# A fitted model's guesses (not simulated directly)

ML-r2SCAN+U run on Sr₃SbP₆O₂₄ (space group P2/c, monoclinic) finished: hole effective mass = 11 m_e
ML-r2SCAN meta-GGA run on amorphous SiO₂/HfO₂ with a mixed-oxide dipole layer (50% Mg, 50% Sn) (remark: a learned potential made the glass; this method failed a lab check; the HfO2 is largely crystalline) finished: Vt shift = -0.16 V
ML-r2SCAN+rVV10 run on Zn(0001)/Nb₂C(011̄2) interface (remark: this method failed a lab check) finished: work of separation = 2.9 J m⁻²
ML-r2SCAN meta-GGA run on (112)-oriented Al₃Hg₃P₃Pt₁₇ surface (space group P4/mmm, tetragonal) finished: electron work function = 5.1 eV